Machine-learning estimates, not calculations

formula & symmetry & case & functional & remark & result \\
\hline
monoclinic hafnium oxide & P2_1/c & pair made of an interstitial vanadium atom and a B-on-Hf substitution & ML-predicted HSE06 hybrid DFT & shallow levels aren't counted & transition level above valence band (-2/-3) 5.44 eV \\
diamond cubic silicon & - & Pd–Nb defect pair (PdSi–NbSi) & ML-estimated HSE06 hybrid DFT & - & binding energy (positive if they attract) (Fermi level at the valence band's top) 0.29 eV \\
4H-silicon carbide & - & K–Mg defect pair (K_i–Mg_Si) & ML-estimated HSE06 hybrid DFT & - & binding energy (positive if they attract) (Mg_Si(-1) + K_i(+1) → Mg_Si–K_i(0)) 1 eV \\
hexagonal lanthanum oxide & P-3m1 & Na–W defect pair (Na_i–W_La) & ML-predicted HSE06 hybrid DFT & shallow levels aren't counted & transition level above valence band (-3/-4) 5.26 eV \\
bixbyite yttrium oxide & - & vacancy–Sb defect pair (VO–SbY) & surrogate HSE06 hybrid DFT & shallow levels aren't counted & transition level below conduction band (+3/+2) 3.39 eV \\
2H-WSe2 & P63/mmc & Ag on W's site next to Ga on W's site & estimated HSE06 hybrid DFT & shallow levels aren't counted & transition level above valence band (-1/-2) 0.75 eV \\
cubic BAs & F-43m & F on As's site next to interstitial Cu & ML-HSE06 hybrid DFT & - & binding energy (positive if they attract) (between neutral defects) 2.11 eV \\
rock-salt tantalum carbide & Fm-3m & vacancy-assisted diffusion of substitutional Br on Ta sites & surrogate r2SCAN meta-GGA & - & migration barrier 4.78 eV \\
InGaZnO4 & P2/m & Na on In's site next to interstitial Li, an ordered alloy & estimated HSE06 hybrid DFT & - & binding energy (positive if they attract) (Na_In(-1) + Li_i(+1) → Na_In–Li_i(0)) 0.76 eV \\
zinc-blende cadmium telluride & F-43m & diffusion of interstitial N, 1- charge state & surrogate r2SCAN meta-GGA & - & migration barrier 0.98 eV \\
C54 titanium disilicide & Fddd & vacancy-assisted diffusion of substitutional S on Si sites & ML-predicted r2SCAN meta-GGA & - & migration barrier 0.97 eV \\
C & Fd-3m & Ge on C's site next to a vacancy of C & ML-estimated HSE06 hybrid DFT & shallow levels aren't counted & transition level above valence band (0/-1) 1.85 eV \\
zinc-blende GeSi & F-43m & Mn–Cu defect pair (Mn_i–Cu_i), chemically ordered alloy & ML-HSE06 hybrid DFT & shallow levels aren't counted & transition level above valence band (+2/+1) 0.4 eV \\
β-gallium oxide & C2/m & diffusion of interstitial Ni, neutral charge state & ML-predicted r2SCAN meta-GGA & - & migration barrier 0.36 eV \\
zircon-type ZrSiO4 & I4_1/amd & diffusion of interstitial Te, 2- charge state & ML-r2SCAN meta-GGA & - & migration barrier 0.52 eV \\
zinc-blende boron nitride & F-43m & diffusion of interstitial Ca, 2+ charge state & estimated HSE06 hybrid DFT & - & migration barrier 1.8 eV \\
Cu2O & Pn-3m & F on O's site next to interstitial F & estimated HSE06 hybrid DFT & - & binding energy (positive if they attract) (between neutral defects) 2.29 eV \\
monoclinic zirconia & - & Na–C defect pair (Na_i–C_O) & surrogate HSE06 hybrid DFT & shallow levels aren't counted & transition level above valence band (+5/+4) 2.71 eV \\
zinc-blende GaSb & F-43m & F on Sb's site next to interstitial Be & ML-HSE06 hybrid DFT & shallow levels aren't counted & transition level above valence band (0/-1) 0.72 eV \\
zinc-blende aluminum arsenide & F-43m & H–Li defect pair (H_i–Li_Al) & ML-estimated HSE06 hybrid DFT & shallow levels aren't counted & transition level above valence band (0/-1) 0.36 eV \\
wurtzite gallium nitride & P6_3mc & F–C defect pair (F_i–C_Ga) & ML-predicted HSE06 hybrid DFT & - & binding energy (positive if they attract) (C_Ga(+1) + F_i(0) → C_Ga–F_i(+1)) 1.74 eV \\
WS2 & P63/mmc & Cl migration by the interstitial mechanism, bulk 2H, charge +1 & surrogate r2SCAN meta-GGA & - & migration barrier 0.61 eV \\
HZO & Pc & Cu–Sc defect pair (Cu_i–Sc_Zr), chemically ordered alloy & ML-predicted HSE06 hybrid DFT & - & binding energy (positive if they attract) (Sc_Zr(0) + Cu_i(+2) → Sc_Zr–Cu_i(+2)) 0.68 eV \\
diamond-cubic Ge & Fd-3m & P on Ge's site next to Zn on Ge's site & ML-HSE06 hybrid DFT & - & binding energy (positive if they attract) (Fermi level at the conduction band's bottom) 0.9 eV \\
α-quartz silica & P3_221 & diffusion of interstitial Pd, 2+ charge state & ML-estimated HSE06 hybrid DFT & - & migration barrier 0.5 eV \\
beta-silicon nitride & - & S–Ba defect pair (SN–BaSi) & ML-HSE06 hybrid DFT & shallow levels aren't counted & transition level above valence band (+2/+1) 0.19 eV \\
hafnium silicate & I4_1/amd & Co–Mg defect pair (Co_i–Mg_Hf) & ML-HSE06 hybrid DFT & - & binding energy (positive if they attract) (Mg_Hf(-2) + Co_i(0) → Mg_Hf–Co_i(-2)) 0.42 eV \\
Si2N2O & Cmc21 & Si on N's site next to Te on O's site & estimated HSE06 hybrid DFT & shallow levels aren't counted & transition level above valence band (+2/+1) 0.98 eV \\
bixbyite indium oxide & - & Se–Ga defect pair (SeO–GaIn) & ML-predicted HSE06 hybrid DFT & - & binding energy (positive if they attract) (Ga_In(0) + Se_O(+4) → Ga_In–Se_O(+4)) 1.07 eV \\
zinc-blende ZnS & F-43m & vacancy–Si defect pair (VZn–SiZn) & ML-HSE06 hybrid DFT & shallow levels aren't counted & transition level above valence band (+2/0) 0.28 eV \\
2H-MoS2 & P63/mmc & In on Mo's site next to Se on S's site & surrogate HSE06 hybrid DFT & shallow levels aren't counted & transition level below conduction band (-1/-2) 0.94 eV \\
calcium fluoride & Fm-3m & Mn–Al defect pair (MnCa–AlCa) & ML-HSE06 hybrid DFT & shallow levels aren't counted & transition level above valence band (-1/-2) 9.01 eV \\